| formula | space group | method | E_vac − EF [eV] |
|---|---|---|---|
| orthorhombic Ca3Al2Ge2(110) surface | #71 | ML-r²SCAN | 3.28 |
| orthorhombic WPd3(010) surface | #71 | ML-r²SCAN | 4.95 |